Properties predicted by machine learning (not calculations)

With ML-r2SCAN meta-GGA, we obtain for V₂MoRh₉ in R3m an interband ε_2 at 0.75 eV of 61.
With ML-r2SCAN meta-GGA, we obtain for La₃Ga₄As₄ in P4/nmm an interband ε_2 at 0.75 eV of 22.7.
Calculations on Y6Cu2Au in Immm with ML-r2SCAN meta-GGA yield an interband ε_2 at 0.75 eV of 46.9.
With ML-r2SCAN meta-GGA, we obtain for La₅Zn₂Ge₅ in P2₁/c an interband ε_2 at 0.75 eV of 25.9.